# Approximate values from a learned model for real and hypothetical materials

Task: estimate the ML-r2SCAN+rVV10 result for amorphous Te71Ta15Ge14 oxide (remark: a learned potential made the glass).
Answer: modulus of elasticity in tension 54 GPa

Task: estimate the ML-r2SCAN+rVV10 result for CsCu2Sc3Te6 [C2/m, #12].
Answer: mean κ_lat at 300 K with no phonon–isotope scattering (r2SCAN phonon BTE) 1.3 W/m·K